Compound	Method	Remark	Young's modulus [GPa]
amorphous Se36As35Sn19Ga10	ML-r²SCAN+rVV10	a learned potential made the glass	29